Rough figures, taken from calculations and perturbed at random

Calculations on Li on Ga's site next to interstitial Be in wurtzite GaN (space group P63mc) with approximate HSE06 (remark: Li_Ga–Be_i(0) can rearrange into a lower defect; Li_Ga–Be_i(0) is lower with its parts further apart; Li_Ga–Be_i can rearrange into a lower defect) yield a binding energy Eb (> 0 is attractive) for Li_Ga (q = -2) + Beᵢ (q = +2) -> (Li_Ga–Beᵢ) (q = 0) of 4.06 eV.

Calculations on Be on B's site next to a vacancy of N in h-BN (space group P63/mmc) with approximate HSE06 yield a binding energy Eb (> 0 is attractive) for Be_B (q = -1) + Va_N (q = -1) -> (Be_B–Va_N) (q = -2) of 0.77 eV.

With approximate HSE06, we obtain for the W–vacancy complex (W_Hf–Va_Hf) in monoclinic HfO₂ (space group P2₁/c, no. 14) (remark: W_Hf–v_Hf(-4) may not be converged; W_Hf–v_Hf can rearrange into a lower defect; some electrons of W_Hf(-3) may be the host's own; v_Hf(-4) may not be converged) a binding energy Eb (> 0 is attractive) for Fermi energy at the conduction band edge of -0.97 eV.

Calculations on the S–K complex (S_O–Kᵢ) in alpha-quartz SiO₂ with approximate HSE06 (remark: S_O–K_i(+1) is lower with its parts further apart) yield a binding energy Eb (> 0 is attractive) for S_O (q = 0) + Kᵢ (q = +1) -> (S_O–Kᵢ) (q = +1) of -0.81 eV.

With approximate HSE06, we obtain for B on Be's site next to a vacancy of O in wurtzite BeO (space group P63mc) (remark: B_Be–v_O can rearrange into a lower defect) a binding energy Eb (> 0 is attractive) for neutral pair from neutral constituents of 1.56 eV.

With approximate HSE06, we obtain for the N–N complex (N_O–N_O) in rhombohedral perovskite LaAlO₃ a binding energy Eb (> 0 is attractive) for Fermi energy at mid-gap of -0.21 eV.

Calculations on the C–vacancy complex (C_P–Va_In) in InP with approximate HSE06 (remark: C_P–v_In(0) can rearrange into a lower defect; C_P–v_In can rearrange into a lower defect; v_In(0) can rearrange into a lower defect; the host may rearrange around v_In(0); v_In can rearrange into a lower defect) yield a binding energy Eb (> 0 is attractive) for C_P (q = -1) + Va_In (q = 0) + h⁺ -> (C_P–Va_In) (q = 0) of 1.85 eV.

With approximate HSE06, we obtain for the P–vacancy complex (P_Si–Va_Ge) in zinc blende Si₀.₅Ge₀.₅ (space group F-43m, no. 216) (ordered alloy) (remark: P_Si–v_Ge(0) can rearrange into a lower defect; P_Si(+1) can rearrange into a lower defect; v_Ge(0) can rearrange into a lower defect) a binding energy Eb (> 0 is attractive) for Fermi energy at the valence band edge of 0.95 eV.

Calculations on the C–Zr complex (C_O–Zr_Al) in corundum (Al₂O₃) with approximate HSE06 (remark: C_O–Zr_Al(-3) has rearranged away from the named sites; the host may rearrange around C_O–Zr_Al(-3)) yield a binding energy Eb (> 0 is attractive) for Fermi energy at the conduction band edge of 0.1 eV.

With approximate HSE06, we obtain for the B–P complex (B_C–P_Si) in 4H-SiC a binding energy Eb (> 0 is attractive) for neutral pair from neutral constituents of 3.52 eV.

Calculations on P on Si's site next to Sb on Si's site in diamond cubic Si (space group Fd-3m) with approximate HSE06 yield a binding energy Eb (> 0 is attractive) for P_Si (q = +1) + Sb_Si (q = +1) -> (P_Si–Sb_Si) (q = +2) of -0.95 eV.

With approximate HSE06, we obtain for a vacancy of Sn next to interstitial H in rutile SnO2 (space group P42/mnm) (remark: v_Sn–H_i can rearrange into a lower defect; v_Sn can rearrange into a lower defect) a binding energy Eb (> 0 is attractive) for Va_Sn (q = -3) + Hᵢ (q = +1) -> (Va_Sn–Hᵢ) (q = -2) of 3.16 eV.

With approximate HSE06, we obtain for the B–F complex (B_Mg–F_O) in MgO (remark: B_Mg–F_O can rearrange into a lower defect; some electrons of B_Mg(-2) may be the host's own) a binding energy Eb (> 0 is attractive) for B_Mg (q = -2) + F_O (q = +1) -> (B_Mg–F_O) (q = -1) of 1.56 eV.

Calculations on the As–P complex (As_Te–P_Te) in CdTe with approximate HSE06 yield a binding energy Eb (> 0 is attractive) for neutral pair from neutral constituents of 0.34 eV.

Calculations on the Zr–vacancy complex (Zr_La–Va_La) in hexagonal La₂O₃ (space group P-3m1, no. 164) with approximate HSE06 yield a binding energy Eb (> 0 is attractive) for Zr_La (q = +1) + Va_La (q = -3) -> (Zr_La–Va_La) (q = -2) of 0.57 eV.

With approximate HSE06, we obtain for a vacancy of Ge next to a vacancy of O in alpha-quartz GeO2 (space group P3121) (remark: the host may rearrange around v_Ge–v_O(0); v_Ge–v_O(0) may not be converged; v_Ge–v_O can rearrange into a lower defect; v_Ge can rearrange into a lower defect) a binding energy Eb (> 0 is attractive) for Va_Ge (q = 0) + Va_O (q = 0) -> (Va_Ge–Va_O) (q = 0) of 3.86 eV.